Neural-network predictions (not first-principles results):

[ML-r²SCAN+rVV10 with HSE06 band edges] chalcopyrite CaGeN2 (100) with a rhombohedral CdCl2 (0001) overlayer: valence band discontinuity ΔE_v (positive if higher in CdCl2) = -3.08 eV